FrP$_{2}$N$_{5}$(11$\bar{3}$) surface (C2/c)
functional: ML-DFT (r2SCAN)
surface energy σ: 0.6 J m⁻²

VCoSi/Si(111) contact, with interfacial La
functional: ML-r2SCAN with HSE06 band edges
remark: this method failed a lab check
n-type Schottky barrier: 0.3 eV

ordered MnVSi$_{0.5}$Sn$_{0.5}$O$_{6}$ (P2$_{1}$/c)
functional: ML-r2SCAN+U
shear modulus: 90 GPa

ZrGdAs (I4/mmm)
functional: ML-DFT (r2SCAN)
shear modulus: 52 GPa

HeK$_{4}$BiAsAu$_{2}$ (P$\bar{1}$), T/K = 300
functional: ML-r2SCAN+rVV10
lattice thermal conductivity κ$_{pure}$ of isotopically pure material: 0.6 W m-1 K-1

Rh$_{17}$Ru$_{9}$Sc$_{4}$ (C2)
functional: ML-DFT (r2SCAN)
predicted energy band gap: 0.0 eV

KNbO3/PbSn0.25Ti0.75O3 on NaTaO3(001)
functional: an ML model of a dielectric-dependent hybrid + SOC
remark: this method failed a lab check
VBM of KNbO$_{3}$ relative to PbSn$_{0.25}$Ti$_{0.75}$O$_{3}$: -1.1 eV

Ba6SeAg3 (P21/c), (011) surface
functional: ML-DFT (r2SCAN)
electron work function: 2.4 eV

Ti$_{2}$MnPoPb$_{2}$O$_{12}$ (P1)
functional: ML-r2SCAN+U and HSE06
ε(0): 38

CuLaOTe (P4/nmm), point defect $\mathrm{Ta_{Cu}}$, Δμ at the growth limit of lowest defect ΔH$_{f}$
functional: ML-r2SCAN with HSE06 band edges
remark: further charges may be stable
defect formation enthalpy with the Fermi energy at midgap: 5.1 eV

a-Hf$_{0.5}$Si$_{0.33}$Al$_{0.17}$O$_{x}$N$_{y}$ (N/(N+O) = 0.44)
functional: ML-DFT (r2SCAN)
remark: a learned potential made the glass
static dielectric constant: 15

tetragonal Ni$_{3}$P(110) contact to monoclinic Ga$_{4}$GeO$_{8}$(001)
functional: ML-r2SCAN+rVV10 with HSE06 band edges
remark: this method failed a lab check
n-type Schottky barrier: 0.9 eV